# Values estimated by a neural network for known or invented materials (not calculations)

ML-r²SCAN with HSE06 band edges run on BaCuScSe3 [P2_1/m, #11], zirconium-on-scandium substitution, under the most favorable growth conditions for the defect (remark: further charges may be stable) finished: E_form at the VBM (q = -1) = 2.5 eV
ML-r²SCAN+rVV10 with HSE06 band edges run on SnGeS3 [P2_1/c, #14], fluorine-on-sulfur substitution, under the most favorable growth conditions for the defect (remark: further charges may be stable) finished: E_form at the VBM (q = -1) = 1.9 eV
ML-r²SCAN+rVV10 with HSE06 band edges run on ordered Cd0.75Zn0.25Se [P-43m, #215], selenium interstitial, under the most favorable growth conditions for the defect (remark: further charges may be stable) finished: E_form at the VBM (q = -1) = 3.9 eV
ML-r²SCAN with HSE06 band edges run on GaAlO3 [R32, #155], chlorine-on-oxygen substitution, under the most favorable growth conditions for the defect (remark: further charges may be stable) finished: E_form at the VBM (q = -1) = 11.5 eV
ML-r²SCAN with HSE06 band edges run on Ca2Si [Pnma], Na on Ca's site, in the growth that favours it most (remark: further charges may be stable) finished: E_form at the VBM (q = -1) = 0.7 eV
ML-r²SCAN with HSE06 band edges run on SrSc2S4 [Pnma, #62], antisite scandium on the strontium sublattice, under the most favorable growth conditions for the defect (remark: further charges may be stable) finished: E_form at the VBM (q = -1) = 3.9 eV
ML-r²SCAN+rVV10 with HSE06 band edges run on La4N2Se3 [C2/c, #15], carbon-on-nitrogen substitution, under the most favorable growth conditions for the defect (remark: further charges may be stable) finished: E_form at the VBM (q = -1) = 3.3 eV
ML-r²SCAN with HSE06 band edges run on calcium orthogermanate (Ca2GeO4) [Pnma, #62], nitrogen-on-oxygen substitution, under the most favorable growth conditions for the defect (remark: further charges may be stable) finished: E_form at the VBM (q = -1) = 5.7 eV
ML-r²SCAN with HSE06 band edges run on cubic diamond (carbon), substitutional boron, under the most favorable growth conditions for the defect (remark: further charges may be stable) finished: E_form at the VBM (q = -1) = 3.0 eV
ML-r²SCAN with HSE06 band edges run on ordered Be2Se2.25S0.75 [F-43m, #216], magnesium-on-beryllium substitution, under the most favorable growth conditions for the defect (remark: further charges may be stable) finished: E_form at the VBM (q = -1) = 3.1 eV
ML-r²SCAN+rVV10 with HSE06 band edges run on SiSe2 [P21/c], Al on Si's site, in the growth that favours it most (remark: further charges may be stable) finished: E_form at the VBM (q = -1) = 1.6 eV
ML-r²SCAN+rVV10 with HSE06 band edges run on Sr3GeO [Pm-3m, #221], nitrogen-on-germanium substitution, under the most favorable growth conditions for the defect (remark: further charges may be stable) finished: E_form at the VBM (q = -1) = 3.2 eV
ML-r²SCAN with HSE06 band edges run on Na3Co3H2C17N2 [C2/c, #15], carbon vacancy, under the most favorable growth conditions for the defect (remark: further charges may be stable) finished: E_form at the VBM (q = -1) = 4.1 eV
ML-r²SCAN with HSE06 band edges run on Er3CuSnS7 [P6_3, #173], antimony-on-tin substitution, under the most favorable growth conditions for the defect (remark: further charges may be stable) finished: E_form at the VBM (q = -1) = 2.4 eV
ML-r²SCAN+rVV10 with HSE06 band edges run on MgGa2Se2S2 [R-3m, #166], nitrogen-on-selenium substitution, under the most favorable growth conditions for the defect (remark: further charges may be stable) finished: E_form at the VBM (q = -1) = 3.2 eV
ML-r²SCAN with HSE06 band edges run on osmium disulfide (OsS2) [Pa-3, #205], osmium vacancy, under the most favorable growth conditions for the defect (remark: further charges may be stable) finished: E_form at the VBM (q = -1) = 2.9 eV
ML-r²SCAN with HSE06 band edges run on La2NiGeO6 [R-3, #148], lanthanum vacancy, under the most favorable growth conditions for the defect (remark: further charges may be stable) finished: E_form at the VBM (q = -1) = 5.8 eV
ML-r²SCAN+rVV10 with HSE06 band edges run on bismuth(III) telluride (Bi2Te3) [R-3m, #166], oxygen-on-tellurium substitution, under the most favorable growth conditions for the defect (remark: further charges may be stable) finished: E_form at the VBM (q = -1) = 2.3 eV
ML-r²SCAN with HSE06 band edges run on calcium metagermanate (CaGeO3) [P-1, #2], fluorine-on-oxygen substitution, under the most favorable growth conditions for the defect (remark: further charges may be stable) finished: E_form at the VBM (q = -1) = 5.2 eV
ML-r²SCAN with HSE06 band edges run on BaMg3TiN4 [Cm], Nb on Ti's site, in the growth that favours it most (remark: further charges may be stable) finished: E_form at the VBM (q = -1) = 4.8 eV
ML-r²SCAN with HSE06 band edges run on ZnS [P3m1], P on S's site, in the growth that favours it most (remark: further charges may be stable) finished: E_form at the VBM (q = -1) = 2.3 eV
ML-r²SCAN with HSE06 band edges run on Zn3BeSe4 [P-43m, #215], aluminum-on-selenium substitution, under the most favorable growth conditions for the defect (remark: further charges may be stable) finished: E_form at the VBM (q = -1) = 5.5 eV
ML-r²SCAN with HSE06 band edges run on Co2CdSnS4 [I-42m, #121], indium-on-tin substitution, under the most favorable growth conditions for the defect (remark: further charges may be stable) finished: E_form at the VBM (q = -1) = 1.5 eV
ML-r²SCAN+rVV10 with HSE06 band edges run on CdInPS [R3m, #160], antisite cadmium on the indium sublattice, under the most favorable growth conditions for the defect (remark: further charges may be stable) finished: E_form at the VBM (q = -1) = 1.4 eV